# Machine-learning estimates for possibly hypothetical materials (not simulated directly)

## Mg2Si(111) with a K2SiF6(111) overlayer
ML-r²SCAN+rVV10 results
remark: this method failed a lab check
ideal work of separation: 0.28 J/m²

## Nb2AlC(0001) with a ThNi2(0001) overlayer
ML-r²SCAN+rVV10 results
remark: this method failed a lab check
ideal work of separation: 5.23 J/m²

## P63/mmc Na3Sb(0001) on R-3m KPrS2(0001)
ML-r²SCAN+rVV10 results
remark: this method failed a lab check
ideal work of separation: 0.74 J/m²

## Li3N(11-20) with a Nb4O5(100) overlayer
ML-r²SCAN+rVV10 results
remark: this method failed a lab check
ideal work of separation: 2.79 J/m²

## SrTiO3(100) with a CoGa(110) overlayer
ML-r²SCAN+rVV10 results
remark: this method failed a lab check
ideal work of separation: 1.11 J/m²

## trigonal Si3N4(10-10) with a Fe3Si(110) overlayer
ML-r²SCAN+rVV10 results
remark: this method failed a lab check
ideal work of separation: 2.60 J/m²

## Bi(0001) with a KAgO(101) overlayer
ML-r²SCAN+rVV10 results
remark: this method failed a lab check
ideal work of separation: 0.38 J/m²

## hexagonal CdS(11-20) with a NbIr(101) overlayer
ML-r²SCAN+rVV10 results
remark: this method failed a lab check
ideal work of separation: 1.95 J/m²